Na(110) on SiO2(001) (α-cristobalite structure) / ML-r²SCAN+rVV10 with HSE06 band edges / Schottky barrier height for electrons 2.27 eV
Cd(0001) on MgSiN2(010) (β-NaFeO2 structure) / ML-r²SCAN+rVV10 with HSE06 band edges / Schottky barrier height for electrons 2.78 eV
scandium trialuminide (111) bonded to Hf-ended strontium hafnate (101) / ML-r²SCAN+rVV10 with HSE06 band edges / Schottky barrier height for electrons 2.01 eV
Ag(001) on MgWO4(−111) (wolframite structure) / ML-r²SCAN+rVV10 with HSE06 band edges / Schottky barrier height for electrons 0.54 eV
indium(101) bonded to aluminum fluoride (01−12) / ML-r²SCAN+rVV10 with HSE06 band edges / Schottky barrier height for electrons 1.40 eV
platinum(001) bonded to yttrium orthoaluminate (100) / ML-r²SCAN+rVV10 with HSE06 band edges / Schottky barrier height for electrons 4.04 eV
Cu3Au(111) bonded to potassium bromide (110) / ML-r²SCAN+rVV10 with HSE06 band edges / Schottky barrier height for electrons 2.47 eV
Os(0001) on SiO2(001) (α-cristobalite structure) / ML-r²SCAN+rVV10 with HSE06 band edges / Schottky barrier height for electrons 3.68 eV
Hf(0001) on Ca-ended CaZrO3(010) (orthorhombic perovskite structure) / ML-r²SCAN+rVV10 with HSE06 band edges / Schottky barrier height for electrons 0.83 eV
Sn(100) on NaTaO3(001) (orthorhombic perovskite structure) / ML-r²SCAN+rVV10 with HSE06 band edges / Schottky barrier height for electrons 0.07 eV
silver(001) bonded to magnesium fluoride (101) / ML-r²SCAN+rVV10 with HSE06 band edges / Schottky barrier height for electrons 2.90 eV
platinum(001) bonded to yttrium fluoride (010) / ML-r²SCAN+rVV10 with HSE06 band edges / Schottky barrier height for electrons 4.78 eV
CuZn(110) on NaF(001) (rock salt structure) / ML-r²SCAN+rVV10 with HSE06 band edges / Schottky barrier height for electrons 4.11 eV
rhodium(001) bonded to magnesium silicon nitride (100) / ML-r²SCAN+rVV10 with HSE06 band edges / Schottky barrier height for electrons 3.45 eV
ruthenium(0001) bonded to tellurium dioxide (100) / ML-r²SCAN+rVV10 with HSE06 band edges / Schottky barrier height for electrons 2.05 eV
Nb(110) on ZnTiO3(0001) (ilmenite structure) / ML-r²SCAN+rVV10 with HSE06 band edges / Schottky barrier height for electrons 0.80 eV
yttrium(0001) bonded to baddeleyite-type zirconia(111) / ML-r²SCAN+rVV10 with HSE06 band edges / Schottky barrier height for electrons 0.74 eV
silver(111) bonded to beryllium oxide (11−20) / ML-r²SCAN+rVV10 with HSE06 band edges / Schottky barrier height for electrons 4.98 eV
Bi(0001) on ZrO2(001) (tetragonal zirconia structure) / ML-r²SCAN+rVV10 with HSE06 band edges / Schottky barrier height for electrons 1.27 eV
Na(110) on AlF3(01−12) (rhombohedral trifluoride structure) / ML-r²SCAN+rVV10 with HSE06 band edges / Schottky barrier height for electrons 1.70 eV
titanium aluminide (101) bonded to copper aluminum oxide (01−12) / ML-r²SCAN+rVV10 with HSE06 band edges / Schottky barrier height for electrons 1.68 eV
silver(001) bonded to lithium phosphate (110) / ML-r²SCAN+rVV10 with HSE06 band edges / Schottky barrier height for electrons 4.61 eV
titanium nitride (001) bonded to barium oxide (001) / ML-r²SCAN+rVV10 with HSE06 band edges / Schottky barrier height for electrons 0.32 eV
nickel(111) bonded to lithium tantalate (11−20) / ML-r²SCAN+rVV10 with HSE06 band edges / Schottky barrier height for electrons 1.56 eV
sodium(110) bonded to disilicon dinitride oxide (010) / ML-r²SCAN+rVV10 with HSE06 band edges / Schottky barrier height for electrons 3.27 eV
aluminum(001) bonded to lanthanum indate (100) / ML-r²SCAN+rVV10 with HSE06 band edges / Schottky barrier height for electrons 0.76 eV
Tl(0001) on LiF(001) (rock salt structure) / ML-r²SCAN+rVV10 with HSE06 band edges / Schottky barrier height for electrons 5.75 eV
copper(001) bonded to lanthanum gallate (010) / ML-r²SCAN+rVV10 with HSE06 band edges / Schottky barrier height for electrons 2.84 eV
platinum(111) bonded to strontium orthotitanate (001) / ML-r²SCAN+rVV10 with HSE06 band edges / Schottky barrier height for electrons 1.41 eV
gold(001) bonded to calcium tungstate (112) / ML-r²SCAN+rVV10 with HSE06 band edges / Schottky barrier height for electrons 1.97 eV
tin(100) bonded to strontium stannate (001) / ML-r²SCAN+rVV10 with HSE06 band edges / Schottky barrier height for electrons 0.21 eV
antimony(0001) bonded to calcium zirconate (001) / ML-r²SCAN+rVV10 with HSE06 band edges / Schottky barrier height for electrons 2.62 eV